Predictions of a model fitted to DFT

We ran ML-r²SCAN on ThPtTe (F-43m) and found that its h⁺ polaron eff. mass is 0.39 mₑ. We ran ML-r2SCAN+rVV10 on monoclinic CaRh2Te12V3 (Cm, no. 8) and found that its ε′(633 nm) is 8.6. When tetragonal C2CoGa2RuU4 (I4/mmm, no. 139) is calculated with ML-r²SCAN, the phonon band centre is 182 cm^-1. We ran ML-r²SCAN on orthorhombic S2SbSc4 (Cmcm, no. 63) and found that its ρ_0 × λ is 29.8 ×10⁻¹⁶ Ω m².